Predictions of a model fitted to DFT for real and hypothetical materials (not first-principles results)

According to ML-r2SCAN, quasi-harmonic to first order, Ba3Ta3Ti6Zn4O11 (Amm2) has a r2SCAN-calculated average linear thermal expansivity at room temperature of 9 ×10⁻⁶ K⁻¹.
At the ML-DFT (r2SCAN) level, the (111) surface of FeSF (P4/nmm) (from the bulk band edges) shows an IP of 6.4 eV.
At the ML-DFT (r2SCAN) level, Nd2GeO (P3121) shows a formation enthalpy of -2.0 eV/atom.
According to ML-DFT (r2SCAN), ScYLa2S6(1 0 0) (P21/c) (from the bulk band edges) has an IP of 6.0 eV.
At the ML-DFT (r2SCAN) level, CsV3Ag6SnO12 (P21/c) shows a K_0 of 50 GPa.
At the ML-r2SCAN+rVV10 with HSE06 band edges level, monolayer WSSe (S side down) on IrTe2 (remark: this method failed a lab check) shows an electron injection barrier of 0.8 eV.
At the ML-DFT (r2SCAN) level, Mg4KP3 (P4/mmm) (calculated at 300 K) shows an isotopically pure lattice thermal conductivity of 3.1 W/mK.
At the ML-r2SCAN with HSE06 band edges level, a native S interstitial in ordered CdSe0.5S0.5 (P-4m2) (growth conditions giving the lowest defect formation energy) (remark: further charges may be stable) shows a formation energy with the Fermi level at midgap of 1.5 eV.
According to ML-DFT (r2SCAN), amorphous Ba38Zr28N21Al13 oxide (remark: a learned potential made the glass) has a static relative permittivity ε_r of 14.
According to ML-hybrid DFT (HSE06), the (021) surface of Ba8Bi3AsSe2 (C2) (from the bulk band edges) has an IP of 3.2 eV.
At the ML-DFT (r2SCAN) level, IrW3B3 (Cmcm) shows a rigidity modulus of 184 GPa.
At the ML-r2SCAN with HSE06 band edges level, the ErAu2/InAs(110) interface (remark: this method failed a lab check; 4f levels left out) shows an electron injection barrier of -0.6 eV.